The following values are all machine-learning estimates of the named functional's results, rather than calculations or measurements. Some random noise has been added.

With surrogate r2SCAN, the work of separation (relaxed separated slabs minus the joined interface, per unit area, with the impurity on its preferred side) for the Re(0001)/Pb-ended PbTiO3(100) (tetragonal perovskite structure) interface after the addition of 6.9e14 Mg atoms per square centimetre (remark: not checked against measurements) is 1.72 J/m2.
If surrogate r2SCAN is used for CuZn(110) on Co2Si-type Ni2Si(210) with 8.9 atoms of F per square nanometre where the two meet (remark: not checked against measurements), the resulting relaxed work of separation is 0.7 J/m2.
For Ti(0001) on YF3(001) (β-YF3 structure) with 0.50 ML of Mn between them (remark: not checked against measurements), the relaxed separation energy per unit area at the surrogate r2SCAN level of theory is 0.9 J/m².
The surrogate r2SCAN value of the relaxed adhesion energy (work per area to split the interface, minimized over which surface keeps the impurity) for a film of AgMg(110) on ZrO2(111) (baddeleyite structure) with 4.0 atoms of O per square nanometre at the interface (remark: not checked against measurements) is about 1.4 J/m2.
Based on surrogate r2SCAN, the relaxed separation work for the interface between La(111) and CrB-type VB(101) containing a sheet density of 7.9e14 B atoms per cm² (remark: not checked against measurements) is estimated at 3.31 J/m2.
Q: What is the surrogate r2SCAN+rVV10 separation energy per unit area (after relaxation, impurity kept on the side that minimizes the energy) for NiAl(110) deposited over 8.4 N atoms per square nanometre on aluminium diboride-type YB2(10-11) (remark: this method has passed no lab check, and failed one on pairs that react)? A: about 1.9 J/m2.
With the surrogate r2SCAN functional, the relaxed work of adhesion for aluminium diboride-type YB2(10-11) coated with RuAl(110), with 13.7 atoms/nm² of H at the boundary (remark: not checked against measurements) works out to 1.61 J/m².
Modelling B-ended CuAl2-type Mo2B(001) covered first with Cr at 0.44 monolayer coverage and then with W(110) (remark: not checked against measurements) with surrogate r2SCAN, one finds that the relaxed separation work is 4.0 J/m².
